{"compound": "Ba3TeS5", "space_group": "I4/mcm", "method": "ML-r²SCAN and r²SCAN+rVV10", "low-frequency dielectric constant": 16}
{"compound": "orthorhombic Cu2SiSe3", "space_group": "Cmc2_1", "system": "neutral missing copper atom, copper chemical potential at its upper limit", "method": "ML-r2SCAN", "energy of formation [eV]": 0.0}
{"compound": "ZnCdSe (87.5% Zn)/ZnSTe (50% Te) interface, pseudomorphic on Zn0.875Cd0.125Se(001)", "method": "ML-HSE06 with spin–orbit coupling", "remark": "this method failed a lab check", "valence-band edge of Zn0.875Cd0.125Se above that of ZnS0.5Te0.5 [eV]": -0.5}
{"compound": "orthorhombic Y2Hf6Zr5Cu6Ni7Au9", "space_group": "Amm2", "method": "ML-r2SCAN", "Drude plasma energy ħΩ_p [eV]": 2.8}
{"compound": "orthorhombic CsNb4Br11", "space_group": "Pmma", "system": "sulfur atom occupying a bromine lattice site, at the chemical potential limit most favorable to the defect", "method": "ML-r²SCAN+rVV10 with HSE06 band edges", "remark": "further charges may be stable", "E_form (EF at midgap) [eV]": 0.4}
{"compound": "a-Zr0.57N0.37Ta0.06", "method": "ML-r2SCAN", "remark": "a learned potential made the glass", "mass density (ρ) [g/cm^3]": 7.1}
{"compound": "N3Ge", "space_group": "P-4m2", "system": "N migration by the vacancy mechanism, path: the easiest", "method": "ML-r²SCAN on a learned potential's paths", "migration energy barrier [eV]": 0.8}
{"compound": "orthorhombic Ba2SiO4", "space_group": "Pnma", "system": "potassium atom occupying a barium lattice site", "method": "ML-HSE06", "remark": "further charges may be stable", "(1+/0) charge transition level above the VBM [eV]": 0.3}
{"compound": "orthorhombic CdGeAsP", "space_group": "I2_12_12_1", "system": "lithium atom occupying a cadmium lattice site, at the chemical potential limit most favorable to the defect", "method": "ML-r²SCAN with HSE06 band edges", "remark": "further charges may be stable", "E_form (EF at midgap) [eV]": 0.4}
{"compound": "crystalline Ta3Pt gate on a-Al2O3, with 2 interfacial O atoms per nm²", "method": "ML-r2SCAN", "remark": "a learned potential made the glass", "unrelaxed work of separation [J m⁻²]": 2.9}
{"compound": "triclinic TmWO4Cl", "space_group": "P-1", "method": "ML-r²SCANh", "optical permittivity ε_opt": 3.3}
{"compound": "Sr4Cu3Si20", "space_group": "Pm-3n", "method": "ML-r2SCAN", "incompressibility [GPa]": 84}